Estimates, from a fitted model

# ML-estimated elastic constant C11 [GPa]; ML-estimated bulk modulus K [gigapascals]; ML-estimated volume per atom [Å³ per atom]; ML-estimated melting point [kelvin]
CoBO2: 238, 156, 8.9, 1505
Mg0.7Ba0.3F2: 128, 67, 13.1, 1275
MoC: 618, 351, 10.3, 2913
Na2CaBr4: 37.4, 19.6, 30, 852
Mg3CrNiB: 163, 93, 14.7, 1163